Estimates for ideal, clean interfaces

R$\bar{3}$m Bi(01$\bar{1}$2)/P6$_{3}$/mmc Ta$_{3}$AlC$_{2}$(0001) junction / ML-predicted r2SCAN+rVV10 / separation work 2.85 J m⁻²
I4$_{1}$/amd ThSiO$_{4}$(100)/Pnma GeS(100) junction / ML-predicted r2SCAN+rVV10 / separation work 0.51 J m⁻²
Pm$\bar{3}$n V$_{3}$Sb(111)/R$\bar{3}$m Y$_{2}$C(0001) junction / ML-predicted r2SCAN+rVV10 / separation work 2.49 J m⁻²
Pm-3m HfIr3(111) on Fm-3m CoSi2(110) / ML-predicted r2SCAN+rVV10 / separation work 4.67 J m⁻²
P4/mmm CuAu(110)/F$\bar{4}$3m GaAs(111)B junction / ML-predicted r2SCAN+rVV10 (remark: this method failed a lab check: work of separation) / separation work 1.7 J m⁻²
Pnma Ca$_{2}$Sn(100)/P6$_{3}$mc AlN(10$\bar{1}$0) junction / ML-predicted r2SCAN+rVV10 / separation work 1.65 J m⁻²
R$\bar{3}$m Sb$_{2}$Te$_{2}$Se(0001)/Pnma SrCaSi(001) junction / ML-predicted r2SCAN+rVV10 / separation work 0.77 J m⁻²
Cmcm TaB(010)/P$\bar{1}$ HfZrO$_{4}$(001) [baddeleyite (001)] junction / ML-predicted r2SCAN+rVV10 (remark: this method failed a lab check: work of separation) / separation work 2.92 J m⁻²